titanium(IV) oxide (TiO₂) (No. 12), C at the O position (C_{O}) by ML-r2SCAN with HSE06 band edges (remark: further charges may be stable) => (+1/0) donor level above the valence band 3.1 eV
zinc tin nitride (ZnSnN₂) (No. 33), Co at the Sn position (Co_{Sn}) by ML-HSE (remark: further charges may be stable) => (+1/0) donor level above the valence band 0.3 eV